## Ca4SeS3 in P4/mmm, #123
ML-r2SCAN+rVV10 results
isotope-pure κph at T = 300 K, averaged over directions (BTE, r2SCAN): 13.3 W/m·K

## Li5CuAgF10 in P1, #1
ML-DFT (r2SCAN) results
predicted energy band gap: 0.63 eV

## Li5Pt2H9 in I4/mcm
ML-DFT (r2SCAN) results
ε∞: 5.36

## P-62m TaN(11-20) deposited on Fd-3m La2Hf2O7(110)
ML-r2SCAN+rVV10 results
remark: this method failed a lab check
W_sep: 0.96 J/m2

## Cd0.3125Zn0.6875Se/Zn0.5625Cd0.1875Mg0.25S0.625Se0.375 heterojunction, strained to GaAs (001)
ML-HSE06 + SOC results
remark: this method failed a lab check
conduction band offset (second layer relative to the first layer): 0.29 eV

## CdAlAsSe in Pmn21
ML-r2SCAN+rVV10 results
remark: without LO-TO splitting
maximum zone-center phonon frequency (no LO-TO splitting): 379 1/cm

## GaAlN2 in P-4m2, #115, nitrogen self-interstitial (N_i)
ML-hybrid DFT (HSE06) results
remark: further charges may be stable
ε(+/0) − Ev: 2.22 eV

## SrZr2GaSi in P4/nmm, #129
ML-DFT (r2SCAN) results
shear modulus μ: 34.6 GPa

## YTiTaIr2(103) slab in I-4m2, #119
ML-RPBE results
H adsorption energy (RPBE): -0.78 eV

## P4_2/mnm RuO2(100)/R-3m RbSmO2(0001)
ML-r2SCAN+rVV10 with HSE06 band edges results
remark: this method failed a lab check; 4f levels left out
n-type barrier height: 4.22 eV

## I-4 Ni3P(100)/P4_2/mnm MgSb2O6(100)
ML-r2SCAN+rVV10 with HSE06 band edges results
remark: this method failed a lab check
n-type barrier height: 0.14 eV

## Fe77Ni18P5 amorphous alloy
ML-DFT (r2SCAN) results
remark: a learned potential made the glass; the modulus is about 15% above a fully relaxed glass's
Young modulus: 143 GPa

## Cd2SnSiP4 in I-4, #82, substitutional nickel impurity at the tin site (Ni_Sn)
ML-hybrid DFT (HSE06) results
remark: further charges may be stable
ε(0/-) − Ev: 0.41 eV

## MnInSeS in Cc, #9
ML-DFT (r2SCAN) results
remark: without LO-TO splitting
maximum zone-center phonon frequency (no LO-TO splitting): 300 1/cm

## amorphous Cu74Ca23Ni3
ML-DFT (r2SCAN) results
remark: a learned potential made the glass
energy of formation from the elements: 0.00 eV/atom

## ZnCr4Te8 in F-43m, #216
ML-DFT (r2SCAN) results
ħω_p: 2.10 eV

## Hf2NbC3 in P63mc, (10-10) surface
ML-DFT (r2SCAN) results
work function φ: 3.47 eV

## Fm-3m CaF2(110)/I4mm BaSrTi2O6(100) [perovskite (110)] interface, lattice match 3
ML-r2SCAN+rVV10 with HSE06 band edges results
valence band offset (film relative to the substrate): -3.19 eV

## Ba3Mg2BiPO10 in P2_12_12_1, #19
ML-DFT (r2SCAN) results
ε∞: 3.74

## Ba2AgSbO6 in P-31c, #163
ML-DFT (r2SCAN) results
predicted energy band gap: 1.10 eV

## InRuO4 in P21/c, (121) surface
ML-RPBE results
H adsorption energy (RPBE): -1.62 eV

## Tl6Si2O7 in Cm, #8
ML-hybrid DFT (HSE06) results
predicted energy band gap: 2.41 eV

## BaZnAsF in P4/nmm, #129, substitutional thulium impurity at the zinc site (Tm_Zn)
ML-hybrid DFT (HSE06) results
remark: further charges may be stable; 4f levels left out
ε(+/0) − Ev: 1.05 eV

## VFe3Co6Ni7O20 in Imma, #74
ML-r2SCAN+U results
remark: without LO-TO splitting
maximum zone-center phonon frequency (no LO-TO splitting): 668 1/cm

## Ag3Sn3HgF20 in P63/mmc
ML-HSE06+D3 results
formation enthalpy: -1.91 eV/atom

## Er2C2Te(13-1) slab in C2/m, #12
ML-r2SCAN+rVV10 results
work function φ: 3.23 eV

## Rh(111)/monolayer MoTe2 junction
ML-r2SCAN+rVV10 with HSE06 band edges results
remark: this method failed a lab check
n-type barrier height: 0.81 eV

## LaIrO4 in P21/c
ML-PBEsol+U results
remark: without LO-TO splitting
maximum zone-center phonon frequency (no LO-TO splitting): 705 1/cm

## I4_1/amd Sn(100) deposited on Fm-3m Rb2PtCl6(100)
ML-r2SCAN+rVV10 results
remark: this method failed a lab check
W_sep: 0.17 J/m2

## GaP/In0.5Al0.375Ga0.125P heterojunction, strained to GaAs (001)
ML-HSE06 + SOC results
remark: this method failed a lab check
valence band offset (first layer relative to the second layer): 0.40 eV

## P63/mmc Ru(0001) on Fm-3m Li2S(110)
ML-r2SCAN+rVV10 with HSE06 band edges results
remark: this method failed a lab check
n-type barrier height: 1.07 eV

## Ga in Ru at 400 K
ML-DFT (r2SCAN) results
grain-boundary segregation free energy ΔG_seg: -0.53 eV